Neither calculated nor measured, every value below is a machine-learned model's estimate of what the named method would find. Some random noise has been added.

Note on Mo2N(001) (anti-anatase structure) covered first with Cr at a dose of 1.2e15 cm^-2 and then with Mo(110) (remark: not checked against measurements): film-substrate work of separation (including relaxation, with the impurity remaining on the surface where it is more stable) with surrogate r2SCAN is about 4.6 J/m².
The attachment energy (one extra neutral interstitial joining a neutral cluster, positive if bound) for a vacancy whose nearest neighbours include one Al in silicon with the Na_i defect attached, according to surrogate HSE06, is 1.59 eV.
Within the surrogate r2SCAN approximation, the relaxed interfacial work of separation for Rh(111) on α-cristobalite-type SiO2(101) with O impurities at 9.8e14 cm⁻² trapped beneath the film (remark: not checked against measurements) takes the value 0.0 J/m².
System: the Nb(110)/C49-type HfSi2(111) boundary decorated with an amount of H equivalent to 0.80 ML (remark: not checked against measurements); functional: surrogate r2SCAN; impurity-modified work of separation: 2.3 J/m2.
Based on surrogate r2SCAN+rVV10, the relaxed work of separation (impurity left on the energetically preferred surface) for an overlayer of Ag(001) on fluorite-type CoSi2(111) with C at a dose of 6.1e14 cm^-2 at the buried interface (remark: this method has passed no lab check, and failed one on pairs that react) is estimated at 1.64 J/m².
In the surrogate r2SCAN description of the GdSi2/Si(110) heterointerface hosting a single Cl interstitial (remark: an idealized interface), the segregation energy (energy change on moving the dopant from inside the semiconductor to its most stable interface site) is about -6.7 eV.
Method: surrogate HSE06; property: capture energy (drop in energy on adding one neutral interstitial to the neutral cluster); structure: the dopant-decorated vacancy Sn2V in Ge (Fd-3m) after capturing a single Au interstitial; value: 3.27 eV.
Within the surrogate r2SCAN approximation, the segregation energy per dopant atom for one N atom in an interstitial position at the interface of Si(110) with an overlayer of Pt7Cu (remark: an idealized interface) takes the value -1.95 eV.
This section concerns the first-neighbour pair formed by a single Au atom replacing Ge and a single O interstitial in SiGe (remark: all defects neutral), whose defect-pair binding energy in surrogate HSE06 is 0.3 eV.
The work of adhesion (energy per area to part the interface into relaxed surfaces, leaving the impurity where the energy is lower) for Tl(0001) in contact with TaSi2(10-11) (C40 structure) across an interface containing 1.3e15 atoms/cm² of Mg (remark: not checked against measurements), according to surrogate r2SCAN, is 1.0 J/m².
If you need the defect binding energy (pair and separate parts all uncharged, positive means bound) for one Br atom in place of a host O atom with Cd at a site normally held by Mg as its nearest neighbour in rock-salt MgO, surrogate HSE06 gives 0.82 eV.
Surrogate r2SCAN interface segregation energy (lowest-energy interface site minus semiconductor bulk site) for an interface between Ta5Si3 and Si(111) containing an extra H atom between lattice sites (remark: an idealized interface): about -1.2 eV.
